Machine-learning estimates for materials that may not exist:

We ran ML-r²SCAN+rVV10 with HSE06 band edges on a fcc copper (111)/orthorhombic calcium titanate (010) Schottky contact, lattice match 4 (remark: this method failed a lab check) and found that its ΦBn is 0.42 eV.
When a tetragonal niobium phosphide (101)/tetragonal AlInP₂ (112) [zincblende (110)] Schottky contact is calculated with ML-r²SCAN+rVV10 with HSE06 band edges (remark: this method failed a lab check), the ΦBn is 0.92 eV.